Rough figures, taken from calculations and perturbed at random.

At the approximate r2SCAN level, the E_mig for 3D diffusion for vacancy-mediated Ag diffusion on the Ta sublattice in rocksalt TaC (remark: The lowest form has the vacancy as far from the guest as the definition allows, so they may repel, and be kept together only by the definition) is about 4.9 eV.
Entry for Be_i diffusion in InP (2+ charge state): approximate r2SCAN E_mig for 3D diffusion = 0.82 eV.
The E_mig for 3D diffusion obtained with approximate HSE06 for Zr_i diffusion in rhombohedral LaAlO3 (4+ charge state) (remark: In r2SCAN a form with the displaced host atom further from the guest, or the host further rearranged, lies up to 0.5 eV below the lowest compact form) is 3.30 eV.
In approximate r2SCAN, the migration barrier Em in the [0 0 1] direction associated with Au_i diffusion in rutile SnO2 (3+ charge state) is 0.8 eV.
Density functional theory with approximate HSE06 puts the barrier to migration along the (0 0 1) plane for Ti migration by the vacancy mechanism in BeO (P63mc, wurtzite, on Be's site, paired with a vacancy of Be, charge 0) at 2.3 eV.
The approximate r2SCAN functional places the E_mig for 3D diffusion for Hf_i diffusion in rhombohedral LaAlO3 (4+ charge state) (remark: In r2SCAN a form with the displaced host atom further from the guest, or the host further rearranged, lies up to 0.5 eV below the lowest compact form) at 3.63 eV.
For Ta migration by the interstitial mechanism in SiGe (F-43m, ordered zinc-blende, charge +1, unpaired electrons: 2), the approximate r2SCAN E_mig for 3D diffusion is about 1.99 eV.
In the case of vacancy-mediated Si diffusion on the Zr sublattice in rocksalt ZrN (remark: The lowest form has the vacancy as far from the guest as the definition allows, so they may repel, and be kept together only by the definition), the E_mig for 3D diffusion from approximate r2SCAN is 2.72 eV.
For interstitial vanadium diffusion in rhombohedral YOF (2+ charge state, unpaired electrons: 3) (remark: r2SCAN's barrier changed by +0.32 eV from the smaller supercell to the larger, so it may not be converged in the cell's size; In r2SCAN the search met a form with two or more host atoms on other elements' sites, 3.3 eV under the path's top), the E_mig for 3D diffusion expected from approximate HSE06 is about 3.5 eV.
The predicted barrier to migration along the (0 0 1) plane for Ca migration by the vacancy mechanism in BeO (P63mc, wurtzite, on Be's site, paired with a vacancy of Be, charge -2), using approximate HSE06, is about 2.43 eV.
If you need the E_mig for 3D diffusion for vacancy-mediated Au diffusion on the Mo sublattice in Mo, approximate r2SCAN gives 1.76 eV.
Approximate r2SCAN | vacancy-mediated Cr diffusion on the Ta sublattice in WC-type TaN | barrier to migration along the (0 0 1) plane | about 3.6 eV
In approximate r2SCAN, the E_mig for 3D diffusion associated with vacancy-mediated O diffusion on the N sublattice in rocksalt ZrN is about 3.6 eV.
Approximate r2SCAN predicts the E_mig for 3D diffusion for Be_i diffusion in bixbyite Sc2O3 (2+ charge state) to be 1.35 eV.
Approximate r2SCAN migration barrier Em in the [0 0 1] direction for Ta_i diffusion in polar orthorhombic HfO2 (2+ charge state, unpaired electrons: 1) (remark: r2SCAN's barrier changed by +0.33 eV from the smaller supercell to the larger, so it may not be converged in the cell's size): 2.5 eV.
Approximate r2SCAN E_mig for 3D diffusion for vacancy-mediated P diffusion on the N sublattice in rocksalt ZrN: about 3.70 eV.
